{"compound": "amorphous Hf78Si22 oxynitride with 27% N", "method": "ML-r2SCAN with HSE06's shift", "remark": "a learned potential made the glass; this method failed a lab check", "estimated Tauc bandgap Eg [eV]": 3.99}
{"compound": "single-layer tin disulfide in contact with molybdenum disilicide (110)", "method": "ML-r2SCAN+rVV10 with HSE06 band edges", "remark": "this method failed a lab check", "n-type SBH [eV]": 0.32}
{"compound": "amorphous Si60Ta40 oxide", "method": "an ML model of a learned potential", "mass density [g/cm^3]": 4.07}
{"compound": "Y3PdNO2F4", "space_group": "P-1", "method": "ML-evGW0", "estimated band gap Eg [eV]": 3.38}
{"compound": "InIr₂Ca₂", "space_group": "P4/mbm", "system": "neutral calcium vacancy (V(Ca)), Ca-rich growth conditions", "method": "ML-DFT (r2SCAN)", "formation enthalpy [eV]": 2.84}
{"compound": "lanthanum monoselenide deposited on AlGaSb₂(110)", "method": "ML-DFT (r2SCAN)", "energy per unit interface area [J/m^2]": 0.32}
{"compound": "Hf2CoSn2", "space_group": "P-4m2", "method": "ML-DFT (r2SCAN)", "plasma energy [eV]": 2.26}
{"compound": "SrGa2O4", "space_group": "Pmmn", "method": "ML-DFT (r2SCAN)", "mh* [mₑ]": 3.04}
{"compound": "CuW₅Ir₄", "space_group": "P4/mmm", "method": "ML-DFT (r2SCAN)", "plasma energy [eV]": 6.28}
{"compound": "calcium monosilicide deposited on cadmium selenide (101̄0)", "method": "ML-DFT (r2SCAN)", "energy per unit interface area [J/m^2]": -1.59}
{"compound": "KUSi2O7", "space_group": "P4/mbm", "method": "ML-r2SCAN+U", "remark": "without LO-TO splitting", "highest-frequency Γ mode without LO–TO splitting [cm^-1]": 1158}
{"compound": "Mo₃WVTa", "space_group": "P2₁/m", "system": "(103̄) surface", "method": "ML-DFT (r2SCAN)", "E_surf [J/m^2]": 3.18}